Machine-learning estimates, not calculations

{"compound": "monoclinic HfO2", "space_group": "P21/c", "system": "interstitial H next to interstitial Li", "method": "estimated hybrid DFT (HSE06)", "binding energy (positive if they attract) (between neutral defects) [eV]": 3.36}
{"compound": "2H-WS2", "space_group": "P63/mmc", "system": "Be on W's site next to Nb on W's site", "method": "ML-estimated hybrid DFT (HSE06)", "binding energy (positive if they attract) (Be_W(-2) + Nb_W(-1) → Be_W–Nb_W(-3)) [eV]": -1.07}